Throughout this document, values are a machine-learned model's estimates of what the named functional would produce, not calculations or measurements. Some random noise has been added.

Evaluating the binding energy of the complex for neutral defects (isolated defects minus complex) for a zirconium substitutional on germanium complexed with a nitrogen interstitial defect in zinc-blende Si0.5Ge0.5 (F-43m, No. 216, chemically ordered alloy) with ML-predicted HSE06 hybrid DFT gives 2.4 eV.
Modelling the ruthenium–ruthenium complex (Ru<sub>Si</sub>–Ru<sub>Si</sub>) in zinc-blende Si<sub>0.5</sub>Ge<sub>0.5</sub> (an ordered alloy) with ML-predicted HSE06 hybrid DFT, one finds that the association energy (energy cost of separating the pair) for neutral pair from neutral constituents is 0.2 eV.
ML-predicted HSE06 hybrid DFT complex binding energy (isolated defects minus complex) for neutral pair from neutral constituents for a boron–chromium defect pair (BSi–CrGe) in zinc-blende Si0.5Ge0.5 (modeled as an ordered alloy): 0.6 eV.
The predicted interstitial-to-cluster binding energy for diamond cubic Si (Fd-3m) containing the Zn interstitial attached to the vacancy-dopant cluster SV (remark: all defects neutral), using ML-predicted HSE06 hybrid DFT, is 4.5 eV.
ML-predicted HSE06 hybrid DFT | Cd on Si's site next to interstitial C in zinc-blende SiGe (F-43m, an ordered alloy) | complex binding energy for neutral pair from neutral constituents (positive = bound) | about 1.0 eV
Here the overall cluster binding energy (all species neutral, positive when more stable than the fully separated parts) for a vacancy with one S and two Bi on neighbouring lattice sites in Ge (germanium) is given by ML-predicted HSE06 hybrid DFT as about 5.9 eV.
Using ML-predicted HSE06 hybrid DFT, we find that the vacancy-dopant cluster binding energy (amount by which the neutral cluster lies below all its isolated neutral parts) for the dopant-decorated vacancy SnZn3V in diamond cubic Si is 6.4 eV.
[ML-predicted HSE06 hybrid DFT] The Eb for neutral pair from neutral constituents (positive = bound) for a Ni interstitial adjacent to a Li-on-Ge substitution (Ni_i–Li_Ge) in zinc blende SiGe (atomically ordered alloy) is about 3.7 eV.
According to ML-predicted HSE06 hybrid DFT, the capture energy (drop in energy on adding one neutral interstitial to the neutral cluster) for interstitial Mn bound to a monovacancy with one Zn substituted in its first shell in α-germanium equals about 3.1 eV.
